| crystal | functional | remark | total dielectric constant (electronic + ionic) |
|---|---|---|---|
| melt-quenched amorphous Si–Ca–Sr–B–O–N (19.4 at.% Si, 10.5 at.% Ca, 5.7 at.% Sr, 4.9 at.% B, 54.2 at.% O and 5.4 at.% N) | ML-r²SCAN | a learned potential made the glass | 8.3 |
| melt-quenched amorphous Zr–Ta–O (16.4 at.% Zr, 14.5 at.% Ta and 69.1 at.% O) | ML-r²SCAN | a learned potential made the glass | 21.5 |
| amorphous N40Zr34La18Ge8 oxide | ML-r²SCAN | a learned potential made the glass | 16.2 |
| melt-quenched amorphous La–Mg–O–N (25.8 at.% La, 19.5 at.% Mg, 47.6 at.% O and 7.1 at.% N) | ML-r²SCAN | a learned potential made the glass | 22.2 |
| melt-quenched amorphous Ta–Ti–Sr–O (19 at.% Ta, 7.9 at.% Ti, 4.8 at.% Sr and 68.3 at.% O) | ML-r²SCAN | a learned potential made the glass | 20.1 |
| melt-quenched amorphous Si–Sr–B–O (24.4 at.% Si, 6.6 at.% Sr, 5.5 at.% B and 63.6 at.% O) | ML-r²SCAN | a learned potential made the glass | 5.64 |
| melt-quenched amorphous YAsPSe (atomic ratio Y:As:P:Se = 26:41:10:23) | ML-r²SCAN | a learned potential made the glass | 19.4 |
| melt-quenched amorphous Si–Al–Ge–O (17.5 at.% Si, 10.2 at.% Al, 7.4 at.% Ge and 65 at.% O) | ML-r²SCAN | a learned potential made the glass | 5.10 |
| amorphous Ga65Ge35 oxide | ML-r²SCAN | a learned potential made the glass | 10.1 |
| melt-quenched amorphous Ta–Zr–Al–O (15.8 at.% Ta, 10.4 at.% Zr, 5.4 at.% Al and 68.4 at.% O) | ML-r²SCAN | a learned potential made the glass | 18.0 |
| melt-quenched amorphous Si–Mg–B–O–N (20.5 at.% Si, 12.9 at.% Mg, 11.1 at.% B, 25.5 at.% O and 30 at.% N) | ML-r²SCAN | a learned potential made the glass | 7.8 |
| melt-quenched amorphous Hf–La–O–N (29.9 at.% Hf, 8.4 at.% La, 40.1 at.% O and 21.6 at.% N) | ML-r²SCAN | a learned potential made the glass | 23.8 |
| melt-quenched amorphous Al–La–Mg–O–N (26 at.% Al, 10.9 at.% La, 10.4 at.% Mg, 26.9 at.% O and 25.8 at.% N) | ML-r²SCAN | a learned potential made the glass | 14.9 |
| melt-quenched amorphous AgSe (atomic ratio Ag:Se = 31:69) | ML-r²SCAN | a learned potential made the glass | 21.0 |
| melt-quenched amorphous Nb–Ti–O (21.4 at.% Nb, 8.3 at.% Ti and 70.2 at.% O) | ML-r²SCAN | a learned potential made the glass | 26.3 |
| melt-quenched amorphous GeAsSbTe (atomic ratio Ge:As:Sb:Te = 8:20:14:58) | ML-r²SCAN | a learned potential made the glass | 30.9 |
| melt-quenched amorphous Hf–B–O (24.9 at.% Hf, 10.2 at.% B and 65 at.% O) | ML-r²SCAN | a learned potential made the glass | 14.6 |
| amorphous Si44Zr28Ta22Bi6 oxide | ML-r²SCAN | a learned potential made the glass | 10.7 |
| amorphous Al83Sr12Sc5 oxide | ML-r²SCAN | a learned potential made the glass | 9.3 |
| melt-quenched amorphous Al–B–Li–Si–O (23.6 at.% Al, 9.9 at.% B, 5 at.% Li, 2.9 at.% Si and 58.6 at.% O) | ML-r²SCAN | a learned potential made the glass | 6.71 |
| melt-quenched amorphous SbSe (atomic ratio Sb:Se = 39:61) | ML-r²SCAN | a learned potential made the glass | 28.4 |
| melt-quenched amorphous Hf–Y–La–O (26.4 at.% Hf, 5.6 at.% Y, 2.8 at.% La and 65.3 at.% O) | ML-r²SCAN | a learned potential made the glass | 19.7 |
| melt-quenched amorphous BOH (atomic ratio B:O:H = 41:18:41, ρ = 2.097 g/cm³) | ML-r²SCAN | a learned potential made the glass | 6.54 |
| melt-quenched amorphous Y–Hf–Zr–Ca–O (15.6 at.% Y, 14.1 at.% Hf, 4.1 at.% Zr, 3.3 at.% Ca and 63 at.% O) | ML-r²SCAN | a learned potential made the glass | 19.2 |